ML estimates for possibly hypothetical materials:

[ML-r²SCAN+U] Cr2TiO3 (Pnma): modulus of elasticity in shear = 79 GPa
[ML-r²SCAN with HSE06 band edges] Co2Ge3S3 (R-3), N_S center (remark: further charges may be stable): (0/-1) charge transition level above the VBM = 0.05 eV
[ML-hybrid DFT (HSE06)] Ag3Cl2F3 (P2/m): estimated band-gap energy = 0.00 eV
[ML-DFT (r2SCAN)] a-ZrO2-MgO-Y2O3-Ta2O5 (molar ratio 69.2:20.9:6:3.8) (remark: a learned potential made the glass): static k value = 21.4
[ML-hybrid DFT (HSE06)] SnTeO4F2 (Pbcn): estimated band-gap energy = 3.47 eV
[ML-r²SCAN+U] Sr2CrSbO6 (P21/c), Cr and Sb on each other's sites, charge: 0: swap energy ΔE_swap for two nearby atoms = 1.08 eV
[ML-r²SCAN+rVV10] ML bismuth oxyiodide/ruthenium aluminide (110) interface: rigid work of separation = 0.70 J/m²
[ML-r²SCAN, averaged at 300 K, over all directions] InErO3 (P63cm): average hole effective mass = 3.19 m_e
[ML-DFT (r2SCAN)] stack with a mixed oxide of indium (50%) and magnesium (50%) between amorphous SiO2 and amorphous HfO2 (remark: a learned potential made the glass; this method failed a lab check; the HfO2 is largely crystalline): threshold voltage shift = -0.270 V
[ML-r²SCAN+rVV10] CuAu(101) bonded to hafnium carbide (001) (rock salt structure) (remark: this method failed a lab check): interfacial cleavage energy = 2.22 J/m²
[ML-DFT (r2SCAN)] a-SiO2-MgO-Y2O3 (molar ratio 71.7:19.6:8.7) (remark: a learned potential made the glass): estimated band gap Eg including band-tail states = 4.62 eV
[ML-hybrid DFT (HSE06)] RbYSe2 (R-3m), F on Se's site (remark: further charges may be stable): (+1/0) charge transition level above the VBM = 2.76 eV
[ML-r²SCAN+rVV10] Rb2SiOSeS (C2/m): hole effective mass mh* = 3.7 m_e
[ML-r²SCAN+rVV10 with HSE06 band edges] CsYS2 (R-3m), N on S's site (remark: further charges may be stable): (0/-1) charge transition level above the VBM = 1.00 eV
[ML-DFT (r2SCAN)] Ni2In on a cadmium selenide (0001) substrate: energy per unit interface area = 0.18 J/m²
[ML-DFT (r2SCAN)] GdHf2Ga3 (Imm2), (110) surface: adsorption energy E_ads of N at the r2SCAN level = -1.99 eV
[ML-DFT (r2SCAN)] TaW2 (Fmmm): modulus of elasticity in shear = 114 GPa
[ML-r²SCAN with HSE06 band edges] Pt2Te3 on a Ga2AsSb(110) substrate (remark: this method failed a lab check): n-type Schottky barrier height = 0.33 eV
[ML-r²SCAN with HSE06 band edges] HfNi2Si2 on diamond(111) (remark: this method failed a lab check): n-type Schottky barrier height = 4.30 eV
[ML-DFT (r2SCAN)] Ni3Zn/hafnium oxide interface (remark: a learned potential made the glass): unrelaxed work of adhesion = 1.66 J/m²
[an ML model of a dielectric-dependent hybrid with spin–orbit coupling] K0.5Na0.5TaO3/Sr0.5Pb0.5Hf0.75Ti0.25O3 on KNbO3(001) (remark: this method failed a lab check): conduction band step from K0.5Na0.5TaO3 to Sr0.5Pb0.5Hf0.75Ti0.25O3 = 0.71 eV
[ML-DFT (r2SCAN)] K2S2O5 (P21/m): static dielectric constant ε0 = 5.67
[ML-r²SCAN with HSE06's shift] a-Y2O3-TiO2-ZrO2-SiO2 (molar ratio 26.6:34.2:27.8:11.4) (remark: a learned potential made the glass; this method failed a lab check): estimated Tauc bandgap Eg = 4.53 eV
[ML-DFT (r2SCAN)] Sr2Pd3AgP4 (P-4m2): modulus of elasticity in shear = 40.0 GPa
[ML-r²SCAN+rVV10] K9Ni4Te10PS6 (P-1): formation enthalpy = -0.78 eV per atom
[ML-DFT (r2SCAN)] Nb9As4S8 (P-1): electron-phonon resistivity at 300 K = 181 μΩ·cm
[ML-r²SCAN+rVV10] Sr7In2AsN2 (Cmmm): Drude plasma energy ħΩ_p = 1.87 eV
[ML-r²SCAN+rVV10 with HSE06 band edges] cubic trinickel silicide (110)/cubic Sr3BiN(110) contact (remark: this method failed a lab check): n-type Schottky barrier height = 0.45 eV
[ML-HSE06 with spin–orbit coupling] interface of In0.875Al0.0625Ga0.0625P with In0.1875Al0.8125As, pseudomorphic on InP(001) (remark: this method failed a lab check): conduction band step from In0.875Al0.0625Ga0.0625P to In0.1875Al0.8125As = 0.39 eV
[ML-DFT (r2SCAN)] Ba4B2ON4 (Cmce): static dielectric constant ε0 = 17.4
[ML-r²SCAN on a learned potential's paths] WCu (P63/mmc), Cu migration by the vacancy mechanism, path: the easiest: diffusion barrier = 1.01 eV
[ML-r²SCAN+U] KCd2MnO4(OH)4 (Pm): modulus of elasticity in shear = 15.3 GPa